Predictions of a model fitted to DFT for real and hypothetical materials

Compound; Functional; Remark; Result
GaAsSb (68.75% Sb)–AlGaSb (37.5% Al) heterointerface grown on AlSb(001); ML-HSE06 + spin-orbit coupling; this method failed a lab check; valence band offset (GaAs₀.₃₁₂₅Sb₀.₆₈₇₅ relative to Al₀.₃₇₅Ga₀.₆₂₅Sb) 0.17 eV
InGaSb (31.25% In)–InAlSb (37.5% In) heterointerface grown on InP(001); ML-HSE06 + spin-orbit coupling; this method failed a lab check; valence band offset (In₀.₃₁₂₅Ga₀.₆₈₇₅Sb relative to In₀.₃₇₅Al₀.₆₂₅Sb) 0.27 eV
InAsP (31.25% P)–InGaP (75% In) heterointerface grown on GaAs₀.₅Sb₀.₅(001); ML-HSE06 + spin-orbit coupling; this method failed a lab check; valence band offset (InAs₀.₆₈₇₅P₀.₃₁₂₅ relative to In₀.₇₅Ga₀.₂₅P) 0.35 eV
Al0.0625Ga0.9375As/AlAs on GaP(001); ML-HSE06 + spin-orbit coupling; this method failed a lab check; valence band offset (Al₀.₀₆₂₅Ga₀.₉₃₇₅As relative to AlAs) 0.58 eV
Hg0.4375Cd0.5625S0.8125Te0.1875/AlAs0.0625P0.9375 on InP(001); ML-HSE06 + spin-orbit coupling; this method failed a lab check; valence band offset (Hg₀.₄₃₇₅Cd₀.₅₆₂₅S₀.₈₁₂₅Te₀.₁₈₇₅ relative to AlAs₀.₀₆₂₅P₀.₉₃₇₅) -0.02 eV
Ge–SiGe (59.375% Ge) heterointerface grown on GaAs(110); ML-HSE06 + spin-orbit coupling; this method failed a lab check; valence band offset (Ge relative to Si₀.₄₀₆₂₅Ge₀.₅₉₃₇₅) 0.27 eV
CdSe/AlAs0.0625Sb0.9375 on AlAs0.8125Sb0.1875(001); ML-HSE06 + spin-orbit coupling; this method failed a lab check; valence band offset (CdSe relative to AlAs₀.₀₆₂₅Sb₀.₉₃₇₅) -1.30 eV
In₀.₁₈₇₅Al₀.₈₁₂₅As₀.₁₂₅Sb₀.₈₇₅–In₀.₆₈₇₅Al₀.₂₅Ga₀.₀₆₂₅As₀.₉₃₇₅P₀.₀₆₂₅ heterointerface grown on GaSb(001); ML-HSE06 + spin-orbit coupling; this method failed a lab check; valence band offset (In₀.₁₈₇₅Al₀.₈₁₂₅As₀.₁₂₅Sb₀.₈₇₅ relative to In₀.₆₈₇₅Al₀.₂₅Ga₀.₀₆₂₅As₀.₉₃₇₅P₀.₀₆₂₅) 0.28 eV
In0.5Ga0.5Sb/AlP0.1875Sb0.8125 on InAs(001); ML-HSE06 + spin-orbit coupling; this method failed a lab check; valence band offset (In₀.₅Ga₀.₅Sb relative to AlP₀.₁₈₇₅Sb₀.₈₁₂₅) 0.71 eV
SiGe (87.5% Ge)–SiGe (93.75% Ge) heterointerface grown on GaAs(110); ML-HSE06 + spin-orbit coupling; this method failed a lab check; valence band offset (Si₀.₁₂₅Ge₀.₈₇₅ relative to Si₀.₀₆₂₅Ge₀.₉₃₇₅) -0.05 eV
InGaAs (56.25% In)–InAlAs (6.25% In) heterointerface grown on InP(001); ML-HSE06 + spin-orbit coupling; this method failed a lab check; valence band offset (In₀.₅₆₂₅Ga₀.₄₃₇₅As relative to In₀.₀₆₂₅Al₀.₉₃₇₅As) 0.37 eV
In₀.₁₈₇₅Al₀.₃₁₂₅Ga₀.₅P–SiGe (18.75% Ge) heterointerface grown on In₀.₁₂₅Al₀.₈₇₅As(001); ML-HSE06 + spin-orbit coupling; this method failed a lab check; valence band offset (In₀.₁₈₇₅Al₀.₃₁₂₅Ga₀.₅P relative to Si₀.₈₁₂₅Ge₀.₁₈₇₅) -0.50 eV
In0.3125Al0.6875N/In0.25Al0.75N on GaN(0001); ML-HSE06 + spin-orbit coupling; this method failed a lab check; valence band offset (In₀.₃₁₂₅Al₀.₆₈₇₅N relative to In₀.₂₅Al₀.₇₅N) 0.14 eV
In₀.₃₁₂₅Ga₀.₆₈₇₅As₀.₇₅Sb₀.₂₅–SiGe (62.5% Ge) heterointerface grown on Si₀.₃₁₂₅Ge₀.₆₈₇₅(001); ML-HSE06 + spin-orbit coupling; this method failed a lab check; valence band offset (In₀.₃₁₂₅Ga₀.₆₈₇₅As₀.₇₅Sb₀.₂₅ relative to Si₀.₃₇₅Ge₀.₆₂₅) 0.30 eV
Si0.75Ge0.15625Sn0.09375/Si0.15625Ge0.84375 on Si0.25Ge0.75(001); ML-HSE06 + spin-orbit coupling; this method failed a lab check; valence band offset (Si₀.₇₅Ge₀.₁₅₆₂₅Sn₀.₀₉₃₇₅ relative to Si₀.₁₅₆₂₅Ge₀.₈₄₃₇₅) -0.32 eV
InAsP (68.75% P)–Zn₀.₃₇₅Mg₀.₆₂₅Se₀.₈₇₅Te₀.₁₂₅ heterointerface grown on InP(001); ML-HSE06 + spin-orbit coupling; this method failed a lab check; valence band offset (InAs₀.₃₁₂₅P₀.₆₈₇₅ relative to Zn₀.₃₇₅Mg₀.₆₂₅Se₀.₈₇₅Te₀.₁₂₅) 0.86 eV
Al₀.₂₅Ga₀.₇₅As₀.₈₁₂₅P₀.₁₈₇₅–InAlP (25% In) heterointerface grown on GaAs(001); ML-HSE06 + spin-orbit coupling; this method failed a lab check; valence band offset (Al₀.₂₅Ga₀.₇₅As₀.₈₁₂₅P₀.₁₈₇₅ relative to In₀.₂₅Al₀.₇₅P) 0.64 eV
Si0.25Ge0.75/Si0.15625Ge0.84375 on GaAs(110); ML-HSE06 + spin-orbit coupling; this method failed a lab check; valence band offset (Si₀.₂₅Ge₀.₇₅ relative to Si₀.₁₅₆₂₅Ge₀.₈₄₃₇₅) -0.07 eV
InP–In₀.₂₅Al₀.₇₅As₀.₆₈₇₅Sb₀.₃₁₂₅ heterointerface grown on In₀.₈₇₅Al₀.₁₂₅As(001); ML-HSE06 + spin-orbit coupling; this method failed a lab check; valence band offset (InP relative to In₀.₂₅Al₀.₇₅As₀.₆₈₇₅Sb₀.₃₁₂₅) -0.34 eV
In0.5Al0.0625Ga0.4375As0.8125Sb0.1875/In0.25Al0.1875Ga0.5625As0.5Sb0.5 on InP(001); ML-HSE06 + spin-orbit coupling; this method failed a lab check; valence band offset (In₀.₅Al₀.₀₆₂₅Ga₀.₄₃₇₅As₀.₈₁₂₅Sb₀.₁₈₇₅ relative to In₀.₂₅Al₀.₁₈₇₅Ga₀.₅₆₂₅As₀.₅Sb₀.₅) -0.18 eV
MgSSe (56.25% Se)–AlAsSb (56.25% Sb) heterointerface grown on GaAs(001); ML-HSE06 + spin-orbit coupling; this method failed a lab check; valence band offset (MgS₀.₄₃₇₅Se₀.₅₆₂₅ relative to AlAs₀.₄₃₇₅Sb₀.₅₆₂₅) -2.42 eV
CdSe–InAs heterointerface grown on GaSb(001); ML-HSE06 + spin-orbit coupling; this method failed a lab check; valence band offset (CdSe relative to InAs) -0.78 eV
In₀.₃₁₂₅Al₀.₁₈₇₅Ga₀.₅P–ZnSeTe (6.25% Te) heterointerface grown on GaAs(110); ML-HSE06 + spin-orbit coupling; this method failed a lab check; valence band offset (In₀.₃₁₂₅Al₀.₁₈₇₅Ga₀.₅P relative to ZnSe₀.₉₃₇₅Te₀.₀₆₂₅) 0.28 eV
In₀.₅₆₂₅Al₀.₁₈₇₅Ga₀.₂₅As–InAlP (56.25% In) heterointerface grown on In₀.₃₁₂₅Ga₀.₆₈₇₅As(110); ML-HSE06 + spin-orbit coupling; this method failed a lab check; valence band offset (In₀.₅₆₂₅Al₀.₁₈₇₅Ga₀.₂₅As relative to In₀.₅₆₂₅Al₀.₄₃₇₅P) 0.65 eV